Learned estimates of DFT results for possibly hypothetical materials (not simulated directly):

When Rh on Y's site in YF3 [Pnma] is calculated with ML-HSE06 (remark: further charges may be stable), the (0/-) charge transition level above the VBM is 5.02 eV. When a Na atom occupying a Ca lattice site (Na_Ca) in Ca3Al2N4 [C2/c] is calculated with ML-r2SCAN with HSE06 band edges (remark: further charges may be stable), the (0/-) charge transition level above the VBM is 0.49 eV. We ran ML-r2SCAN with HSE06 band edges on a Li atom occupying a Mg lattice site (Li_Mg) in ordered MgSn0.5Si0.5P2 [I-4] (remark: further charges may be stable) and found that its (0/-) charge transition level above the VBM is 0.27 eV. We ran ML-r2SCAN with HSE06 band edges on a Si atom occupying an As lattice site (Si_As) in MgAs4 [P4_12_12] (remark: further charges may be stable) and found that its (0/-) charge transition level above the VBM is 0.22 eV. We ran ML-DD-RSH-CAM on N on S's site in AgGaSiS4 [I-4] (remark: further charges may be stable) and found that its (0/-) charge transition level above the VBM is 1.37 eV. When a Sn atom occupying a Ti lattice site (Sn_Ti) in TiO2 [P2_1/c] is calculated with ML-DD-RSH-CAM (remark: further charges may be stable), the (0/-) charge transition level above the VBM is 4.04 eV. When a Si-on-As antisite defect (Si_As) in Si11As7 [P2/m] is calculated with ML-r2SCAN with HSE06 band edges (remark: further charges may be stable), the (0/-) charge transition level above the VBM is 0.31 eV. We ran ML-HSE06 on a B atom occupying a N lattice site (B_N) in YAl2N3 [P-3m1] (remark: further charges may be stable) and found that its (0/-) charge transition level above the VBM is 1.47 eV.